Estimated by a model fitted to DFT

2H-MoS2 (P63/mmc), vacant Mo site directly beside substitutional Sb on the Mo site | surrogate HSE06 | pair binding energy (Sb_Mo(-1) + v_Mo(-2) → Sb_Mo–v_Mo(-3)): -0.37 eV
rutile TiO2 (P42/mnm), complex of B in place of one Ti atom and S on the O site | ML-predicted HSE06 | binding energy for B_Ti(-1) + S_O(+4) → B_Ti–S_O(+3): 2.14 eV
4H-SiC (P63mc), Be_Si-Cu_i complex | ML-predicted HSE06 | binding energy (Fermi level at the conduction band's bottom): 1.36 eV
bixbyite Y2O3, Li atom at an interstitial site beside Ta replacing an Y atom | ML-predicted HSE06 | binding energy (positive if they attract) (Ta_Y(0) + Li_i(-1) → Ta_Y–Li_i(-1)): 0.81 eV
monoclinic HfO2 (P21/c), nearest-neighbour pair of one Li atom in place of a host Hf atom and Al occupying one Hf site | ML-HSE06 | complex binding energy for total charge 0: 1.38 eV
SiGe, ordered as zinc blende (the real alloy is random), As on the Ge sublattice in the first coordination shell of the Sn-on-Ge substitution | ML-predicted HSE06 | defect-pair binding energy for As_Ge(+1) + Sn_Ge(0) → As_Ge–Sn_Ge(+1): 0.02 eV
zinc-blende ZnTe, C occupying one Te site as a nearest neighbour of the V_Zn defect | estimated HSE06 | binding energy (positive if they attract) (Fermi level at mid-gap): -1.23 eV
c-Si, nearest-neighbor pair of a Co atom at an interstitial site and substitutional Ag on the Si sublattice | ML-estimated HSE06 | binding energy (positive if they attract) (Fermi level at the valence band's top): 0.54 eV